Estimated by a model fitted to DFT

Crystal, Functional, Remark, Interface separation energy [J/m²]
hexagonal AlN(10-10)/cubic CaSe(100), ML-r²SCAN+rVV10, -, 0.82
P63/mmc Os(0001) on P63/mmc WSe2(0001), ML-r²SCAN+rVV10, this method failed a lab check: work of separation, 1.04